Estimates for ideal, clean interfaces

At the ML-estimated r2SCAN+rVV10 level, an orthorhombic ThS$_{2}$(011)/rhombohedral Ba$_{3}$Nb$_{2}$O$_{8}$(01$\bar{1}$2) stack shows a work per unit area to separate the interface into two free surfaces of 1.04 J m⁻². According to ML-estimated r2SCAN+rVV10, Pm-3m Ni3Si(110) on I4/mmm Sr2TiO4(110) (remark: this method failed a lab check: work of separation) has a work per unit area to separate the interface into two free surfaces of 1.45 J m⁻².